Estimates, from a fitted model

ML-estimated enthalpy of formation from the elements [eV atom⁻¹]:
CaSnF6: -3.3
Mo2O5: -1.9
KH<sub>3</sub>SO<sub>5</sub>: -1.5
Ru5.86Mo7.14: -0.01
NbO<sub>3</sub>Ru: -2.0
Mn<sub>2</sub>SeP<sub>2</sub>O<sub>9</sub>: -2.1
Dy<sub>3</sub>Au<sub>5</sub>O<sub>12</sub>: -1.7
YbNb6Fe3Se14: -1.0
Na<sub>2</sub>Se<sub>2</sub>O<sub>7</sub>: -1.2
ZrSF8: -2.7
InP<sub>4</sub>S<sub>15</sub>: -0.30
Y3Si2IO8: -3.4
Cs<sub>2</sub>LiBiCl<sub>6</sub>: -1.8
TmRhO3: -2.5
Rb<sub>2</sub>TlFeBr<sub>7</sub>: -1.2
cesium cadmium triiodide (CsCdI<sub>3</sub>): -1.2